# Machine-learning estimates for real and hypothetical materials (not calculations)

ML-r2SCAN+rVV10 with HSE06 band edges gives P6/mmm NbAu2(10-11) on Pn-3m Ag2O(110) (remark: this method failed a lab check) a Schottky barrier to the conduction band of 0.19 eV.

ML-r2SCAN+rVV10 with HSE06 band edges gives the WC-type MoP(0001)/rhombohedral RbLaS₂(0001) interface (remark: this method failed a lab check) a Schottky barrier to the conduction band of 3.11 eV.

ML-r2SCAN+rVV10 with HSE06 band edges predicts that the cubic LaSe(100)/rhombohedral GeTe(112̄0) interface (remark: this method failed a lab check) has a Schottky barrier to the conduction band of 0.32 eV.

ML-r2SCAN+rVV10 with HSE06 band edges predicts that the cubic TiW(110) [bcc (110)]/pyrochlore Lu₂Sn₂O₇(110) interface (remark: this method failed a lab check) has a Schottky barrier to the conduction band of 0.66 eV.

ML-r2SCAN+rVV10 with HSE06 band edges predicts that the orthorhombic W₂C(101)/cubic YN(100) interface (remark: this method failed a lab check) has a Schottky barrier to the conduction band of -0.19 eV.

ML-r2SCAN+rVV10 with HSE06 band edges gives the tetragonal NbPd₃(001)/rock-salt LiI(100) interface (remark: this method failed a lab check) a Schottky barrier to the conduction band of 2.02 eV.

ML-r2SCAN+rVV10 with HSE06 band edges gives the cubic ErSb(100)/tetragonal ZrO₂(001) interface, lattice match 2 (remark: this method failed a lab check; 4f levels left out) a Schottky barrier to the conduction band of 0.92 eV.

ML-r2SCAN+rVV10 with HSE06 band edges predicts that the hexagonal Ta₄AlC₃(0001)/tetragonal Th₂N₂Te(103) interface (remark: this method failed a lab check) has a Schottky barrier to the conduction band of 0.50 eV.

ML-r2SCAN+rVV10 with HSE06 band edges gives I4/mcm Ta2Ni(211) on Immm RbO(001) (remark: this method failed a lab check) a Schottky barrier to the conduction band of 2.64 eV.

ML-r2SCAN+rVV10 with HSE06 band edges predicts that P63/mmc Ti(0001) on I-42d AgAlTe2(110) (remark: this method failed a lab check) has a Schottky barrier to the conduction band of 0.68 eV.

ML-r2SCAN+rVV10 with HSE06 band edges gives the TaN(101̄0) [P6̄m2]/rhombohedral B₆P(101̄1) interface (remark: this method failed a lab check) a Schottky barrier to the conduction band of 1.17 eV.

ML-r2SCAN+rVV10 with HSE06 band edges predicts that the CsCl-type TbZn(100)/orthorhombic BaSi₂O₅(100) interface (remark: this method failed a lab check; 4f levels left out) has a Schottky barrier to the conduction band of 0.71 eV.

ML-r2SCAN+rVV10 with HSE06 band edges gives the cubic Ni₃Ge(100)/trigonal La₂O₃(011̄1) interface (remark: this method failed a lab check) a Schottky barrier to the conduction band of 2.17 eV.

ML-r2SCAN+rVV10 with HSE06 band edges predicts that the orthorhombic YGe₃(001)/rhombohedral Ge₄As₂Te₇(0001) interface (remark: this method failed a lab check) has a Schottky barrier to the conduction band of 0.03 eV.

ML-r2SCAN+rVV10 with HSE06 band edges predicts that P63mc MoN(11-20) on Cmcm Ta3N5(110) (remark: this method failed a lab check) has a Schottky barrier to the conduction band of 0.29 eV.

ML-r2SCAN+rVV10 with HSE06 band edges gives P4/mmm BaNb4O6(001) on I-42m NiSi3P4(102) (remark: this method failed a lab check) a Schottky barrier to the conduction band of 0.59 eV.